Machine-learning estimates, not calculations

{"formula": "TaB(001) [Cmcm]/SnSe(100) [Pnma]", "xc": "estimated r²SCAN+rVV10", "remark": "this method failed a lab check: work of separation", "work of separation [J/m²]": 1.8}
{"formula": "K2S(110) [Fm-3m]/Rb2S(110) [Fm-3m]", "xc": "estimated r²SCAN+rVV10", "work of separation [J/m²]": 0.6}
{"formula": "I4/m Hf5Te4(100) on I4/mcm Mo2B(101)", "xc": "estimated r²SCAN+rVV10", "work of separation [J/m²]": 2.2}
{"formula": "P-3m1 HfS2(0001) on P21/m PbTi3O7(001)", "xc": "estimated r²SCAN+rVV10", "work of separation [J/m²]": 0.4}
{"formula": "TmOI(001) [P4/nmm]/InP(100) [F-43m]", "xc": "estimated r²SCAN+rVV10", "work of separation [J/m²]": 0.2}
{"formula": "Fm-3m YH2(111) on Pm-3m YbHg(110)", "xc": "estimated r²SCAN+rVV10", "work of separation [J/m²]": 1.5}
{"formula": "Zr(10-11) [P63/mmc]/Cu2SnTe3(010) [Imm2]", "xc": "estimated r²SCAN+rVV10", "work of separation [J/m²]": 2.4}
{"formula": "Pd7Se2(001) [P21/c]/Cu3VSe4(100) [P-43m]", "xc": "estimated r²SCAN+rVV10", "remark": "this method failed a lab check: work of separation", "work of separation [J/m²]": 1.4}
{"formula": "Al2O3(100) [C2/m]/CoAsS(100) [Pca21]", "xc": "estimated r²SCAN+rVV10", "work of separation [J/m²]": 0.5}
{"formula": "YRh2(100) [Fd-3m]/HfSi(210) [Pnma]", "xc": "estimated r²SCAN+rVV10", "work of separation [J/m²]": 3.3}
{"formula": "BaAg5(11-21) [P6/mmm]/HfZrO4(001) [P-1] [baddeleyite (001)]", "xc": "estimated r²SCAN+rVV10", "remark": "this method failed a lab check: work of separation", "work of separation [J/m²]": 1}
{"formula": "Be(0001)/B-terminated rhenium diboride-type ReB2(0001)", "xc": "estimated r²SCAN+rVV10", "remark": "this method has passed no lab check, and failed one on pairs that react", "work of separation [J/m²]": 2.1}
{"formula": "Pm-3n Nb3Te(100) on F-43m BN(110)", "xc": "estimated r²SCAN+rVV10", "remark": "this method failed a lab check: work of separation", "work of separation [J/m²]": 2}
{"formula": "TiSi2(021) [Cmcm]/Nb3Sn(110) [Pm-3n]", "xc": "estimated r²SCAN+rVV10", "work of separation [J/m²]": 4.3}
{"formula": "Fm-3m Al(110) on P-6m2 NbN(10-12)", "xc": "estimated r²SCAN+rVV10", "work of separation [J/m²]": 3.6}
{"formula": "Cu2GeTe3(121) [Imm2]/Li2CN2(101) [I4/mmm]", "xc": "estimated r²SCAN+rVV10", "remark": "this method failed a lab check: work of separation", "work of separation [J/m²]": 0.5}
{"formula": "ThGe(100) [Fm-3m]/Hf5Te4(110) [I4/m]", "xc": "estimated r²SCAN+rVV10", "work of separation [J/m²]": 1.2}
{"formula": "TaN(10-11) [P-6m2]/ScSe(100) [Fm-3m]", "xc": "estimated r²SCAN+rVV10", "work of separation [J/m²]": 2.5}
{"formula": "Sb2Se3(100) [Pnma]/SrHfO3(001) [Pnma]", "xc": "estimated r²SCAN+rVV10", "work of separation [J/m²]": 0.6}
{"formula": "Fd-3m ZnAl2O4(100) on P42/nmc ZrO2(001)", "xc": "estimated r²SCAN+rVV10", "work of separation [J/m²]": 2.7}
{"formula": "PrHg(110) [Pm-3m]/Au(111) [Fm-3m]", "xc": "estimated r²SCAN+rVV10", "work of separation [J/m²]": 2.4}
{"formula": "CuAl2(110) [I4/mcm]/LaOF(101) [P4/nmm]", "xc": "estimated r²SCAN+rVV10", "remark": "this method failed a lab check: work of separation", "work of separation [J/m²]": 1.2}
{"formula": "F-43m TiNiSn(110) on P42/mnm MgF2(110)", "xc": "estimated r²SCAN+rVV10", "work of separation [J/m²]": 0.6}
{"formula": "FeBO3(10-11) [R-3c]/Ge(110) [Fd-3m]", "xc": "estimated r²SCAN+rVV10", "work of separation [J/m²]": 1.2}